Learned estimates of DFT results for known or invented materials (not calculations):

A fluorine-for-oxygen substitution in brownmillerite-type C2A (in the growth limit that most favours this defect) was studied in ML-r2SCAN with HSE06 band edges (remark: further charges may be stable), where its formation energy (E_F = E_g/2) equals -0.09 eV.
Within ML-r2SCAN+rVV10 with HSE06 band edges, Ni(111) on Ta2O5(111) (B-type pentoxide structure) is found to have a φ_Bn of 1.19 eV.